ML estimates for possibly hypothetical materials:

hexagonal BN(0001) on a rhombohedral GeSb2Te4(0001) substrate
functional: ML-r2SCAN+rVV10 with HSE06 band edges
VBO (BN − GeSb2Te4): -2.15 eV

I4/mmm SrO2(001) on I-4 Cu2ZnSnSe4(100)
functional: ML-r2SCAN+rVV10 with HSE06 band edges
VBO (SrO2 − Cu2ZnSnSe4): -0.40 eV

cubic SrTe(100) on an orthorhombic LaAsTe(001) substrate, fit 2
functional: ML-r2SCAN+rVV10 with HSE06 band edges
VBO (SrTe − LaAsTe): -0.81 eV

tetragonal Ca4As2O(001) on a rhombohedral Ba3As2O8(01-12) substrate
functional: ML-r2SCAN+rVV10 with HSE06 band edges
VBO (Ca4As2O − Ba3As2O8): 4.27 eV

rhombohedral KTbS2(10-14) on a cubic CoCr2O4(100) substrate
functional: ML-r2SCAN+rVV10 with HSE06 band edges
remark: 4f levels left out
VBO (KTbS2 − CoCr2O4): 0.35 eV

B1 KF(100) on an orthorhombic perovskite KNbO3(010) substrate
functional: ML-r2SCAN+rVV10 with HSE06 band edges
VBO (KF − KNbO3): -1.38 eV

tetragonal LaOF(100) on a tetragonal InGaAs2(100) [zincblende (110)] substrate
functional: ML-r2SCAN+rVV10 with HSE06 band edges
VBO (LaOF − InGaAs2): -3.33 eV

4H SiC(10-10) on a tetragonal NiF2(100) substrate
functional: ML-r2SCAN+rVV10 with HSE06 band edges
VBO (SiC − NiF2): 2.02 eV

Cm AlGa3N4(010) [wurtzite (11-20)] on C2/m As2Te3(001)
functional: ML-r2SCAN+rVV10 with HSE06 band edges
VBO (AlGa3N4 − As2Te3): -1.38 eV

cubic BN(110) on a cubic Cs2PbCl6(110) substrate
functional: ML-r2SCAN+rVV10 with HSE06 band edges
VBO (BN − Cs2PbCl6): 0.66 eV

tetragonal Si3Ge(110) [diamond structure (100)] on a tetragonal BaTe3(001) substrate
functional: ML-r2SCAN+rVV10 with HSE06 band edges
VBO (Si3Ge − BaTe3): 0.55 eV

rhombohedral Sr2NBr(0001) on a trigonal Tm2O2S(0001) substrate
functional: ML-r2SCAN+rVV10 with HSE06 band edges
remark: 4f levels left out
VBO (Sr2NBr − Tm2O2S): -0.16 eV

P63mc ZnS(0001)A on P-6m2 GaSe(0001)
functional: ML-r2SCAN+rVV10 with HSE06 band edges
VBO (ZnS − GaSe): -1.63 eV

Fd-3m La2Hf2O7(110) on F-43m TbNiSb(110)
functional: ML-r2SCAN+rVV10 with HSE06 band edges
remark: 4f levels left out
VBO (La2Hf2O7 − TbNiSb): -3.97 eV

cubic KNiF3(100) on a tetragonal BaO2(001) substrate, fit 2
functional: ML-r2SCAN+rVV10 with HSE06 band edges
VBO (KNiF3 − BaO2): -1.78 eV

monoclinic Y2SiO5(10-1) on a monoclinic Ga2O3(100) substrate
functional: ML-r2SCAN+rVV10 with HSE06 band edges
VBO (Y2SiO5 − Ga2O3): -0.04 eV

t-ZrO2(001) on a monoclinic Ga2O3(100) substrate
functional: ML-r2SCAN+rVV10 with HSE06 band edges
VBO (ZrO2 − Ga2O3): -0.71 eV

tetragonal LaCuOS(101) on a SiC(111)A [F-43m] substrate, fit 3
functional: ML-r2SCAN+rVV10 with HSE06 band edges
VBO (LaCuOS − SiC): -0.07 eV

monoclinic BiSe2(10-1) on a trigonal SiO2(10-10) substrate
functional: ML-r2SCAN+rVV10 with HSE06 band edges
VBO (BiSe2 − SiO2): 3.63 eV

tetragonal CuInSe2(101) on a tetragonal CuAlSe2(101) substrate
functional: ML-r2SCAN+rVV10 with HSE06 band edges
VBO (CuInSe2 − CuAlSe2): 0.29 eV

orthorhombic CaZrO3(001) on a hexagonal AgCoO2(10-10) substrate
functional: ML-r2SCAN+rVV10 with HSE06 band edges
VBO (CaZrO3 − AgCoO2): -1.39 eV

P-3m1 MgBr2(0001) on I222 Ag2BaSnS4(010)
functional: ML-r2SCAN+rVV10 with HSE06 band edges
VBO (MgBr2 − Ag2BaSnS4): -2.62 eV

rhombohedral Sb2Te3(0001) on a loellingite FeAs2(010) substrate
functional: ML-r2SCAN+rVV10 with HSE06 band edges
VBO (Sb2Te3 − FeAs2): 0.72 eV

tetragonal MgSiAs2(001) on a cubic Ge(110) substrate, fit 2
functional: ML-r2SCAN+rVV10 with HSE06 band edges
VBO (MgSiAs2 − Ge): -0.99 eV

GaSe(0001) [P63/mmc] on a trigonal HfS2(0001) substrate
functional: ML-r2SCAN+rVV10 with HSE06 band edges
VBO (GaSe − HfS2): 1.32 eV

orthorhombic Sr3Sn2O7(100) on a tetragonal Ag2BaGeS4(001) substrate
functional: ML-r2SCAN+rVV10 with HSE06 band edges
VBO (Sr3Sn2O7 − Ag2BaGeS4): -1.62 eV

cubic GaP(110) on a tetragonal Ba2OTe(001) substrate
functional: ML-r2SCAN+rVV10 with HSE06 band edges
VBO (GaP − Ba2OTe): -0.32 eV

hexagonal MnTe(0001) on a cubic ZnTe(111)B substrate
functional: ML-r2SCAN+rVV10 with HSE06 band edges
VBO (MnTe − ZnTe): -0.40 eV

tetragonal CuGaTe2(110) on a cubic Ge(100) substrate
functional: ML-r2SCAN+rVV10 with HSE06 band edges
VBO (CuGaTe2 − Ge): -0.45 eV

rhombohedral Sr3P2O8(0001) on an α-B6O(10-11) substrate, fit 2
functional: ML-r2SCAN+rVV10 with HSE06 band edges
VBO (Sr3P2O8 − B6O): -0.53 eV

Fddd Ag2SeO4(011) on I-4 BAsO4(100)
functional: ML-r2SCAN+rVV10 with HSE06 band edges
VBO (Ag2SeO4 − BAsO4): 3.79 eV

cubic BaF2(111) on a Sr2ZrO4(001) [I4/mmm] substrate
functional: ML-r2SCAN+rVV10 with HSE06 band edges
VBO (BaF2 − Sr2ZrO4): -3.56 eV